Surrogate-model predictions

1. polar orthorhombic HfO2, Ti_Hf substitutional defect and Lu on the Hf sublattice side by side: ML-estimated HSE06 binding energy (positive if they attract) (Lu_Hf(-1) + Ti_Hf(0) → Lu_Hf–Ti_Hf(-1)) 0.12 eV